Within ML-r²SCAN+rVV10, amorphous Mg54In40Ge6 oxide (remark: a learned potential made the glass) is found to have a modulus of elasticity of 117 GPa.

triclinic CrK2As3O10 in P1 was studied in ML-r²SCAN+U, where its hole effective mass equals 23.2 m_e.

rhombohedral LaZnScP2O in R3m was studied in ML-HSE06, where its enthalpy of formation equals -1.86 eV atom⁻¹.

Within ML-r2SCAN, Se solute in Ni at 650 K is found to have a segregation free energy at grain boundaries (ΔF_seg) of -0.90 eV.